{"compound": "monoclinic Na2BeSi2S6", "space_group": "C2/c", "method": "ML-r2SCAN+SOC", "linear-in-k valence-band spin-splitting parameter [eV Å]": 0.000}
{"compound": "cubic Mn6In2CN", "space_group": "Fm-3m", "method": "ML-DFT (r2SCAN)", "density of states at the Fermi level [per eV per atom]": 0.36}
{"compound": "Li7Al2Ga2BiO12", "space_group": "Pmn21", "method": "ML-r2SCAN+rVV10", "cohesive energy [eV/atom]": 4.8}
{"compound": "triclinic SnV2O6", "space_group": "P1", "system": "at 300 K", "method": "ML-r2SCAN+U", "volumetric heat capacity at constant volume [MJ/(m³ K)]": 2.8}
{"compound": "orthorhombic CrPd3Au2", "space_group": "Cmmm", "method": "ML-DFT (r2SCAN)", "mean-field critical temperature [K]": 414}
{"compound": "tetragonal HoAlIn2", "space_group": "P4/nmm", "method": "ML-DFT (r2SCAN)", "lowest of the three principal unscreened plasma energies [eV]": 4.8}
{"compound": "triclinic Sr4Co3NbO12", "space_group": "P1", "method": "ML-r2SCAN+U", "mh* (DOS) [m_0]": 4}
{"compound": "tetragonal Zr4NbRh3", "space_group": "P4/mmm", "method": "ML-DFT (r2SCAN)", "bulk modulus under hydrostatic loading [GPa]": 159}